TiZn2Ni2RuO8 (P2) | ML-r2SCAN+U | bulk modulus: 189 GPa
CaTcNb4 (F-43m) | ML-DFT-r2SCAN | bulk modulus: 138 GPa
Y5PtAg2 (Pbam) | ML-DFT-r2SCAN | bulk modulus: 65 GPa
Tl4CaPu3O12 (Im-3m) | ML-DFT-PBEsol | bulk modulus: 114 GPa
BaSiMoO6 (P2) | ML-r2SCAN+rVV10 | bulk modulus: 85 GPa
Ag4Cu5Rh10 (C2/m) | ML-DFT-r2SCAN | bulk modulus: 186 GPa
MgCu9In2 (P4/mmm) | ML-DFT-r2SCAN | bulk modulus: 123 GPa
CaTa2SnO8 (Cmmm) | ML-DFT-r2SCAN | bulk modulus: 195 GPa
Cu8Te20Mo7S (P2_1/c) | ML-DFT-PBEsol | bulk modulus: 34.1 GPa
Mg3SbAs (P3m1) | ML-r2SCAN+rVV10 | bulk modulus: 50.4 GPa
Y4Pd9Rb5 (R-3m) | ML-DFT-r2SCAN | bulk modulus: 24.9 GPa
La2Mg3IrAs4 (P-4m2) | ML-DFT-r2SCAN | bulk modulus: 76 GPa